A fitted model's guesses for materials that may not exist (not calculations)

Compound, Symmetry, Theory, Cohesive energy [eV atom⁻¹]
AlTaPdO6, P21/c, ML-r²SCAN, 5.87